1. Al2Ge3SO4 (#2): ML-r2SCAN + SOC r²SCAN bandgap including SOC 0.6 eV
2. Ga4H12MgNS5 (Cc): ML-r2SCAN + SOC r²SCAN bandgap including SOC 3.7 eV
3. Ge18H13Br (P-1): ML-r2SCAN + SOC r²SCAN bandgap including SOC 1.5 eV
4. rippite (KNbSi2O7): ML-r2SCAN + SOC r²SCAN bandgap including SOC 4.1 eV
5. Ca4GeSn (#166): ML-r2SCAN + SOC r²SCAN bandgap including SOC 0.6 eV
6. CaY2Te2S2 (#10): ML-r2SCAN + SOC r²SCAN bandgap including SOC 1.1 eV
7. Ca6Mg2Sb2Te5 (#166): ML-r2SCAN + SOC r²SCAN bandgap including SOC 1.3 eV
8. Nb3V3Bi2O18 (#9): ML-r2SCAN + SOC r²SCAN bandgap including SOC 2.7 eV
9. Ac2CrN4 (Pnma): ML-r2SCAN + SOC r²SCAN bandgap including SOC 1.7 eV
10. Sr5Sn2Te2 (#64): ML-r2SCAN + SOC r²SCAN bandgap including SOC 0.9 eV
11. RaPb2(BiO3)2 (P-3): ML-r2SCAN + SOC r²SCAN bandgap including SOC 2.5 eV
12. ZrFeO3 (#87): ML-r2SCAN + SOC r²SCAN bandgap including SOC 1.3 eV
13. Cs3K4SnAs4P3 (#2): ML-r2SCAN + SOC r²SCAN bandgap including SOC 1.3 eV
14. AsSe3 (P21/m): ML-r2SCAN + SOC r²SCAN bandgap including SOC 0.4 eV
15. GaAsO3 (P1): ML-r2SCAN + SOC r²SCAN bandgap including SOC 3.6 eV
16. NaCdLaCl6 (#163): ML-r2SCAN + SOC r²SCAN bandgap including SOC 4.8 eV
17. BaSc2S4 (R-3c): ML-r2SCAN + SOC r²SCAN bandgap including SOC 1.7 eV
18. Th4S8BrCl7 (#5): ML-r2SCAN + SOC r²SCAN bandgap including SOC 2.4 eV
19. SnAg2SiSe3S (#160): ML-r2SCAN + SOC r²SCAN bandgap including SOC 1.2 eV
20. Rb3La3TiS8 (#166): ML-r2SCAN + SOC r²SCAN bandgap including SOC 1.7 eV
21. Rb2Ag2ThTe4 (#12): ML-r2SCAN + SOC r²SCAN bandgap including SOC 0.8 eV
22. KInF4 (#63): ML-r2SCAN + SOC r²SCAN bandgap including SOC 5.2 eV
23. Ca4Mn6SiP2N6 (#64): ML-r2SCAN + SOC r²SCAN bandgap including SOC 0.4 eV
24. K4O3S (#156): ML-r2SCAN + SOC r²SCAN bandgap including SOC 1.5 eV
25. Cs3Rb3Bi2O6 (P21/m): ML-r2SCAN + SOC r²SCAN bandgap including SOC 3.0 eV
26. Cs2NbOCl5 (I4mm): ML-r2SCAN + SOC r²SCAN bandgap including SOC 2.6 eV
27. MgZn3O4 (#176): ML-r2SCAN + SOC r²SCAN bandgap including SOC 1.9 eV
28. Ag2InBS4 (#82): ML-r2SCAN + SOC r²SCAN bandgap including SOC 1.5 eV
29. CsK2RhH6 (#225): ML-r2SCAN + SOC r²SCAN bandgap including SOC 3.1 eV
30. Pb4SnO6 (#9): ML-r2SCAN + SOC r²SCAN bandgap including SOC 2.2 eV
31. Cs2CaBeAs2 (#115): ML-r2SCAN + SOC r²SCAN bandgap including SOC 1.5 eV
32. KBaAs (F-43m): ML-r2SCAN + SOC r²SCAN bandgap including SOC 1.3 eV